# A fitted model's guesses for materials that may not exist

We ran ML-r²SCAN+rVV10 on single-layer ZrSe3/PdTe2 and found that its work of adhesion W_adh for rigid separation is 0.32 J/m². We ran ML-r2SCAN on a dilute Ti solute in Pt (Fm-3m) and found that its solution energy referenced to the solute's elemental chemical potential is -4.15 eV.